Estimates, from a fitted model

# ML-estimated highest zone-centre phonon frequency [THz]; ML-estimated Debye temperature [K]; ML-estimated polycrystalline bulk modulus [GPa]; ML-estimated Young's modulus [gigapascals]; ML-estimated volume per atom [Å^3]
Ca0.61Sr0.39CuO2 (P4/mmm) 17.8 457 100 172 12.6
Na2GeSO6 (I41/acd) 35.0 478 61 87 11.9
Sr11Cr3HgN11 24.0 313 70 85 19.3
GeGa₂ 6.87 288 63 81 19.8
CoTe₀.₁₂Re₁.₈₈O₈ 30.6 263 36 53 15.4
Mn₀.₀₃₆₈Mg₀.₈₈₃₂Ga₂O₄ (Fd3̄m, no. 227) 21.9 626 190 235 10.2
WSn₂ 6.38 297 130 183 20
F₉N₃Sn₄ 27.8 285 44 65 14.1
Sr₃CaSb₂Se₉ 7.46 202 37 44.3 28
Li₂Mn₃YbO₈ 20.2 521 150 169 9.9
MnH₇C₂NO₈ 112 363 31 34.1 9.3
K₂C₃O₂ 62.8 280 28 27.7 17.1
RbZnH₃ 48.3 236 15 28.2 17.1
LiMn₀.₁₅Rh₀.₈₅O₂ (R3̄m, no. 166) 17.6 463 130 156 9.3
NiAl₂S₄ 15.5 346 52 76 18.4
NaTlCl₃ 8.06 152 18 19.1 27
Tm₄Ge₆Pt₅ (Cmc2₁, no. 36) 7.35 257 150 144 18.3
Sr₃GeI₂ 4.67 186 25 37.2 38
chalcopyrite MgSnP₂ 11.1 345 63 74 25
Cs₆Br₄O 6.51 116 15 17.9 42
Ce₄As₂O₇ 17.3 351 110 129 16.3
AgFeH₂CS₅ 55.4 224 27 28.9 18.1
SeS₂ 12.9 164 11 18.9 26
Rb3TbF6 13.0 228 32 36.9 21
GaAsS₄ 13.1 239 22 33.9 24
CsVFeO₄ 26.9 271 36 48.9 17.9
Pr₂Ir₂Se₇ (Fd3̄m, no. 227) 6.97 242 90 100 22
CaIr₀.₀₅Rh₀.₉₅O₃ 19.6 487 170 189 11.2
RbKPtC₂ 54.2 211 37 45.1 25
Sr3Cu0.9Ni0.1SnO6 19.7 414 120 149 13.9
GeCu(AsS₃)₂ (P2/c, no. 13) 12.8 234 26 36.8 22
Na₁₁Ni₄NO₁₁ 24.9 405 56 70 13.1